Q: What does ML-r2SCAN with HSE06's shift give for amorphous Hf68Sr32 oxide (remark: a learned potential made the glass; this method failed a lab check)?
A: The predicted Tauc gap energy E_T is 5.50 eV.

Task: estimate the ML-r2SCAN with HSE06's shift result for amorphous Al2O3/HfO2-doped TiO2 (9.3 mol% Al2O3 and 8.7 mol% HfO2) (remark: a learned potential made the glass; this method failed a lab check).
Answer: predicted Tauc gap energy E_T 4.08 eV

Task: estimate the ML-r2SCAN with HSE06's shift result for amorphous Hf0.71Al0.29OxNy (N/(N+O) = 0.28) (remark: a learned potential made the glass; this method failed a lab check).
Answer: predicted Tauc gap energy E_T 3.88 eV

Q: What does ML-r2SCAN with HSE06's shift give for amorphous Y2O3-PbO (47.3 mol% PbO, balance Y2O3) (remark: a learned potential made the glass; this method failed a lab check)?
A: The predicted Tauc gap energy E_T is 3.10 eV.